# Estimates from a network trained on simulations for materials that may not exist (not first-principles results)

* a-As8Ti5Se69La18: ML-r2SCAN+rVV10 (remark: a learned potential made the glass) formation energy -0.86 eV/atom